Neural-network predictions for real and hypothetical materials

neodymium nickel platinum oxide (Nd₂NiPtO₆) [P2₁/c], (010) face by ML-r2SCAN meta-GGA (remark: 4f levels left out) → valence band maximum below the vacuum level 5.44 eV
Rb₈Ac₆LaGdO₁₆ [Cc] by ML-r²SCAN+rVV10 → m_e* 0.51 m0
a-Al₀.₅₆Hf₀.₃₁Si₀.₁₃O₁.₄₅₁N₀.₁₇₉ by ML-r²SCAN+rVV10 (remark: a learned potential made the glass) → modulus of elasticity in tension 149 GPa
monolayer MoTe2 on VS2 by ML-r²SCAN+rVV10 → unrelaxed work of adhesion 0.35 J/m²
Ca2BAlSe5 [Cmc21], at 300 K by ML-r²SCAN+rVV10 → isotopically pure lattice thermal conductivity 1.29 W m-1 K-1
KSb₀.₂₅Ta₀.₇₅O₃/NaNbO₃ interface (substrate: SrSnO₃(001)) by an ML model of a dielectric-dependent hybrid + SOC (remark: this method failed a lab check) → conduction band offset ΔE_c (positive if lower in KTa₀.₇₅Sb₀.₂₅O₃) -0.52 eV
Sc2ZrAu3 [P2/m] by ML-r2SCAN meta-GGA → predicted E_g 0.00 eV
a-W₁₂Te₁₆Se₇₂ by ML-r²SCAN+rVV10 (remark: a learned potential made the glass) → energy of formation -0.10 eV/atom
C-doped Ni at 500 K by ML-r2SCAN meta-GGA → ΔG_seg (bulk → GB) -0.82 eV
Sc2InGaTe6 [Cmc21] by ML-r²SCAN+rVV10, without spin-orbit coupling, over all directions → m_e* 0.61 m0
HfTi2O6 [Pca21], Cl on O's site by ML-HSE06 hybrid DFT (remark: further charges may be stable) → acceptor ionization energy (0/-1) 4.27 eV
NiGe₄AsO₈ [R3̄m] by ML-HSE06 hybrid DFT → formation energy -1.30 eV/atom